Surrogate-model predictions

{"compound": "SiC", "system": "substitutional La on the C sublattice diffusing with a C vacancy in charge state +3, 4H", "method": "ML-predicted HSE06", "migration barrier [eV]": 5.16}